BaCa$_{11}$In$_{4}$O$_{16}$F$_{4}$ (P422, #89) was studied in ML-DFT-r2SCAN (remark: without LO-TO splitting), where its highest zone-center phonon frequency equals 625 cm⁻¹.